Machine-learning estimates, not calculations

At the surrogate r2SCAN+rVV10 level, Pnma Cr3C2(100) on Pnma CaZrO3(010) (remark: this method failed a lab check: work of separation) shows an interfacial work of separation of 2.2 J m⁻².
At the surrogate r2SCAN+rVV10 level, CoGa(110) [Pm3̄m]/SiO₂(110) [I4̄2d] (remark: this method failed a lab check: work of separation) shows an interfacial work of separation of 1.2 J m⁻².
According to surrogate r2SCAN+rVV10, K₂PdCl₆(111) [Fm3̄m]/La₂GeI₂(0001) [R3̄m] has an interfacial work of separation of 0.2 J m⁻².
According to surrogate r2SCAN+rVV10, AuZn(100) [Pm3̄m]/KLuS₂(101̄1) [R3̄m] (remark: this method failed a lab check: work of separation) has an interfacial work of separation of 0.6 J m⁻².
According to surrogate r2SCAN+rVV10, Nb₃Au(110) [Pm3̄n]/Cs(110) [Im3̄m] has an interfacial work of separation of 1 J m⁻².
According to surrogate r2SCAN+rVV10, Zn(0001) on top of NiSi₂(110) (fluorite structure) (remark: this method has passed no lab check, and failed one on pairs that react) has an interfacial work of separation of 1.7 J m⁻².
According to surrogate r2SCAN+rVV10, Li(110) [Im3̄m]/W₂B(211) [I4/mcm] has an interfacial work of separation of 2.5 J m⁻².
At the surrogate r2SCAN+rVV10 level, P-62m CaAgAs(10-10) on Fm-3m Ar(111) shows an interfacial work of separation of 0.2 J m⁻².
At the surrogate r2SCAN+rVV10 level, Sn(100) on HfO2(001) (tetragonal zirconia structure) (remark: this method failed a lab check: a work of adhesion's change between two substrates) shows an interfacial work of separation of 0.5 J m⁻².
At the surrogate r2SCAN+rVV10 level, ScGe₂(010) [Cmcm]/Si(110) [Fd3̄m] (remark: this method failed a lab check: work of separation) shows an interfacial work of separation of 2.5 J m⁻².
At the surrogate r2SCAN+rVV10 level, Ta(110) [Im3̄m]/TaSe₃(001) [P2₁/m] shows an interfacial work of separation of 2.7 J m⁻².
At the surrogate r2SCAN+rVV10 level, CuAlO₂(101̄0) [P6₃/mmc]/AgCl(100) [Fm3̄m] shows an interfacial work of separation of 0.6 J m⁻².